Estimates, from a fitted model

For each compound: ML-estimated Debye temperature Θ_D [kelvin]; ML-estimated hardness H [GPa]; ML-estimated mean atomic volume [Å³]; ML-estimated formation enthalpy [eV/atom]
Zr₅Ge₁.₄Ru₁.₆ = 310, 9, 19.2, -0.70
LaMn2Sb2 (space group P4/nmm) = 220, 2.1, 25, -0.65
Ba2Ti5Ge3O18 = 470, 7.2, 13.0, -2.92
CeV₂In₂₀ = 170, 1.5, 24, -0.12
Gd0.02La0.98Te = 170, 1.5, 33, -1.84
Yb₃Ni₁.₇₀₁Fe₀.₁₈₉Sb₇ = 220, 3.2, 24, -0.65
Na₁₁Yb₃GeS₁₂ = 270, 2.1, 23, -1.55
FePd2S2 = 270, 3.1, 15.1, -0.42
Mo₅Si₀.₈P₂.₂ = 450, 13, 14.1, -0.48
YSnPd = 270, 4.1, 22, -0.98
Ni₀.₉₇In₀.₀₃ (space group Fm3̄m, no. 225) = 440, 1.5, 11.1, -0.01
SbAu₂ = 170, 1.9, 20, -0.02
SrRh₂P₁.₉₈Sb₀.₀₂ = 270, 5.7, 18.1, -0.98
Sr₂ZnAs₂ = 270, 3.5, 27, -1.05
CuAs₁.₂P₀.₈ = 330, 5.1, 17.6, -0.11
GaPd₅ (space group Cmmm, no. 65) = 290, 2.8, 14.6, -0.33
HfGe₀.₀₇₇₄Si₀.₈₈₉₆ = 410, 12, 17.1, -0.86
Ti₀.₈Nb₀.₂Ni₃ = 470, 5.3, 11.8, -0.42
In(MnSn)₆ = 290, 3.2, 18.6, -0.08
Na₂Cr₃As₃ = 250, 3.1, 18.8, -0.39
CeIn₂Ga₂ (space group P4/nmm, no. 129) = 220, 2.2, 23, -0.45
Ba2GaV = 130, 1.3, 35, -0.13
GdCoPO = 360, 6.8, 15.0, -2.06
Ge₂Rh = 340, 6.0, 15.9, -0.41